Estimated by a model fitted to DFT

{"formula": "Pmc21 InGaN2(010) [wurtzite (10-10)] on Pnna SnWO4(010)", "xc": "ML-predicted r2SCAN+rVV10", "work of separation [J/m2]": 0.98}
{"formula": "CaMg2Sb2(0001) [P-3m1]/TlErS2(0001) [R-3m]", "xc": "ML-predicted r2SCAN+rVV10", "work of separation [J/m2]": 0.29}
{"formula": "copper(111) [Fm-3m]/NdGa2(0001) [P6/mmm]", "xc": "ML-predicted r2SCAN+rVV10", "work of separation [J/m2]": 2.83}
{"formula": "niobium(110) [Im-3m]/FeNi(001) [P4/mmm]", "xc": "ML-predicted r2SCAN+rVV10", "work of separation [J/m2]": 4.3}
{"formula": "palladium diantimonide (110) [Pa-3]/cesium hydride (110) [Fm-3m]", "xc": "ML-predicted r2SCAN+rVV10", "remark": "this method failed a lab check: work of separation", "work of separation [J/m2]": 1.02}
{"formula": "vanadium nitride (001) (rock salt type) covered by yttrium(0001)", "xc": "ML-predicted r2SCAN+rVV10", "remark": "this method has passed no lab check, and failed one on pairs that react", "work of separation [J/m2]": 2.4}
{"formula": "Cu6Sn5(001) [C2/c]/diiridium phosphide (100) [Fm-3m]", "xc": "ML-predicted r2SCAN+rVV10", "work of separation [J/m2]": 3.37}
{"formula": "Pt3Ge2(001) [Pnma]/YGa2(0001) [P6/mmm]", "xc": "ML-predicted r2SCAN+rVV10", "work of separation [J/m2]": 2.84}